Machine-learning estimates, not calculations

Task: estimate the ML-HSE06 result for substitutional Te on the N site directly beside substitutional Te on the N site in wurtzite GaN.
Answer: binding energy for E_F pinned at mid-gap -0.31 eV

Q: What does estimated HSE06 give for one Sc atom in place of a host Hf atom immediately neighbouring a single W atom replacing Hf in ferroelectric orthorhombic HfO2?
A: The pair binding energy (Sc_Hf(-1) + W_Hf(+2) → Sc_Hf–W_Hf(+1)) is 0.47 eV.

Q: What does ML-HSE06 give for Al on Si's site next to interstitial F in 4H-SiC?
A: The charge-neutral pair binding energy is 2.75 eV.

Q: What does ML-HSE06 give for Fe substituting for Al next to substitutional C on the Al site in α-Al2O3 [R-3c]?
A: The binding energy for E_F pinned at the conduction band's bottom is 0.77 eV.

Task: estimate the ML-HSE06 result for a nearest-neighbor pair of a Pd_Si substitution and substitutional Cl on the Si sublattice in diamond cubic Si.
Answer: binding energy (attraction positive) for Cl_Si(+1) + Pd_Si(0) → Cl_Si–Pd_Si(+1) 2 eV